Machine-learning estimates, not calculations

## monoclinic HfO2, extra Mn atom between lattice sites with Sc on the Hf sublattice as its nearest neighbour
ML-estimated HSE06 results
binding energy for E_F pinned at the host's own trapped hole's level: 1.08 eV

## 4H-SiC (P63mc), C on Si's site next to interstitial K
ML-HSE06 results
remark: shallow levels aren't counted
ε(+1/-1) − E_V: 2.94 eV